Surrogate-model predictions

According to ML-predicted r2SCAN+rVV10, the cubic TbTe (100)/cubic Cr (111) interface has an ideal work of separation of 1.8 J/m².
At the ML-predicted r2SCAN+rVV10 level, the cubic MgAg (110)/cubic HoHg (110) interface shows an ideal work of separation of 1.84 J/m².
According to ML-predicted r2SCAN+rVV10, the cubic ZrOS (100)/tetragonal AgLaOS (102) interface has an ideal work of separation of 1.57 J/m².
According to ML-predicted r2SCAN+rVV10, Pca21 HfO2(100) on I4/mcm Ba3SiO5(001) has an ideal work of separation of 1.41 J/m².
According to ML-predicted r2SCAN+rVV10, the cubic NiSi2 (111)/tetragonal Ta2Ni (110) interface has an ideal work of separation of 4.51 J/m².
At the ML-predicted r2SCAN+rVV10 level, the hexagonal NbGe2 (0001)/hexagonal YB2 (10-11) interface shows an ideal work of separation of 2.63 J/m².
According to ML-predicted r2SCAN+rVV10, a La (111) coating on LiAlO2 (100) (remark: this method failed a lab check: a work of adhesion's change between two substrates) has an ideal work of separation of 0.52 J/m².
According to ML-predicted r2SCAN+rVV10, the orthorhombic Cu2GeTe3 (010)/tetragonal CoPt (101) interface has an ideal work of separation of 1.64 J/m².
At the ML-predicted r2SCAN+rVV10 level, the cubic LaPb3 (111)/cubic RuAl (111) interface shows an ideal work of separation of 3.05 J/m².
At the ML-predicted r2SCAN+rVV10 level, the hexagonal AuSn (0001)/tetragonal SmSF (001) interface (remark: this method failed a lab check: work of separation) shows an ideal work of separation of 0.86 J/m².
At the ML-predicted r2SCAN+rVV10 level, Cu(001) on Nb-ended Nb2AlC(0001) (211 MAX structure) (remark: this method has passed no lab check, and failed one on pairs that react) shows an ideal work of separation of 4.53 J/m².
At the ML-predicted r2SCAN+rVV10 level, the tetragonal AgGaSe2 (101)/monoclinic Te2O5 (001) interface shows an ideal work of separation of 0.87 J/m².
At the ML-predicted r2SCAN+rVV10 level, the cubic Rh (100)/cubic MgAu (111) interface shows an ideal work of separation of 3.23 J/m².
According to ML-predicted r2SCAN+rVV10, the tetragonal CaZnF4 (001)/cubic Cu3TaS4 (110) interface has an ideal work of separation of 0.52 J/m².
At the ML-predicted r2SCAN+rVV10 level, the tetragonal YB4 (100)/tetragonal Co2B (110) interface shows an ideal work of separation of 3.8 J/m².
At the ML-predicted r2SCAN+rVV10 level, the rhombohedral LaAlO3 (0001)/tetragonal MgF2 (101) interface shows an ideal work of separation of 1.28 J/m².
According to ML-predicted r2SCAN+rVV10, Pnma Fe3C(110) on R-3m RbYS2(10-14) (remark: this method failed a lab check: work of separation) has an ideal work of separation of 1.18 J/m².
According to ML-predicted r2SCAN+rVV10, the cubic Ag (110)/SnSe (100) (Pnma) interface (remark: this method failed a lab check: work of separation) has an ideal work of separation of 0.95 J/m².
According to ML-predicted r2SCAN+rVV10, the tetragonal Co2B (110)/hexagonal Pd2Si (10-10) interface has an ideal work of separation of 4.2 J/m².
According to ML-predicted r2SCAN+rVV10, a Ru (0001) coating on Mo2N (001) (remark: this method has passed no lab check, and failed one on pairs that react) has an ideal work of separation of 4.15 J/m².
According to ML-predicted r2SCAN+rVV10, Sr(111) on LiTaO3(11−20) (lithium niobate structure) (remark: this method failed a lab check: a work of adhesion's change between two substrates) has an ideal work of separation of 1.42 J/m².
At the ML-predicted r2SCAN+rVV10 level, the TiSi2 (001) (Cmcm)/monoclinic Sr2Ru3O10 (100) interface shows an ideal work of separation of 2.65 J/m².
At the ML-predicted r2SCAN+rVV10 level, P63/mcm Sc5Si3(0001) on I4/mmm MoSi2(110) shows an ideal work of separation of 2.98 J/m².
At the ML-predicted r2SCAN+rVV10 level, the orthorhombic MoGe2 (100)/cubic TiRu (110) interface shows an ideal work of separation of 3.69 J/m².